These calculated values have been blurred a little, so none is exact.

Turning to HfSe3/HfS3 bilayer (remark: this method failed a lab check: barrier for holes), the approximate r²SCAN+rVV10 with HSE06 band edges valence band offset Ev(bottom layer) − Ev(top layer) amounts to about -0.99 eV.
The valence band offset Ev(bottom layer) − Ev(top layer) for PtSTe on Mo0.25W0.75S2 (remark: this method failed a lab check: barrier for holes), according to approximate r²SCAN+rVV10 with HSE06 band edges, is -0.95 eV.
For a system consisting of GaS/BiBrTe bilayer (remark: this method failed a lab check: barrier for holes), the approximate r²SCAN+rVV10 with HSE06 band edges valence band offset Ev(bottom layer) − Ev(top layer) is 0.90 eV.
The approximate r²SCAN+rVV10 with HSE06 band edges data give the valence band offset Ev(bottom layer) − Ev(top layer) for PtTeS/TeO2 bilayer (remark: this method failed a lab check: barrier for holes) as about 0.03 eV.
The table lists the approximate r²SCAN+rVV10 with HSE06 band edges valence band offset Ev(bottom layer) − Ev(top layer) for In2Se3-oct/HfSeS bilayer (remark: this method failed a lab check: barrier for holes) as about 0.06 eV.
Note on BiOCl/MoSi2N4 bilayer (remark: this method failed a lab check: barrier for holes): valence band offset Ev(bottom layer) − Ev(top layer) with approximate r²SCAN+rVV10 with HSE06 band edges is about 2.3 eV.
What does approximate r²SCAN+rVV10 with HSE06 band edges give for the valence band offset Ev(bottom layer) − Ev(top layer) of PbI2/In2Se3-down bilayer (remark: this method failed a lab check: barrier for holes)? about 1.54 eV.
The approximate r²SCAN+rVV10 with HSE06 band edges prediction for the valence band offset Ev(bottom layer) − Ev(top layer) of ZrS2 on MoTe2 (remark: unreliable, as it has next to no gap; this method failed a lab check: barrier for holes) is about 1.9 eV.
